Estimates, from a fitted model

For each compound: ML-estimated band gap [eV]; ML-estimated bulk modulus B [GPa]
Bi1.99Sb0.01Te3 0.17 33.7
Na5AlS4 3.58 32.0
LiSbSe1.9Te0.1 0.76 31.0
Eu3ReS8 (space group P21/c, no. 14) 1.11 64
CuGaN2 1.25 159
Cs2TaCuSe4 (space group Fddd) 2.35 17.2
C38.8Ir1.2H42 2.69 9.1
Ce1.98Pr0.02Te7Cl2O17 3.18 42.1
Ca2InMoO6 1.58 154
Sn2SbS1.75Se0.25I3 (space group Cmcm, no. 63) 1.56 20.7
Li2Ga2SiS6 (space group Cc, no. 9) 4.05 38.9
BaGa4Te7 1.48 28.9
Ge(SF3)2 4.36 11.3
ScAg(TaS3)2 0.73 78
Ga2HgO4 2.98 160
HoAg3Te3 0.60 44.8
Ba2MoO5 3.48 64
S0.05Se0.95 1.91 14.7
Mg0.07Ni0.93O 3.85 192
Cs2KSc2Br9 3.76 13.8
HIn(IO3)4 4.09 28.1
K3RbSi3Se8 2.79 16.1
Cs3Sb0.47Bi1.53Cl9 2.92 14.2
RbP0.2Re0.8O4 3.68 24.2
ZnB12(H5S12)2 3.32 16.6
NaY(Tc2O5)2 1.16 149
Fe0.25V0.75F3 2.74 28.2
TmWO4Cl 3.86 71
Li3SbSe4 1.82 26.9
TlAlTe2 1.27 23.0
Te3P2O12 4.01 53
KRb2EuInCl8 2.81 19.5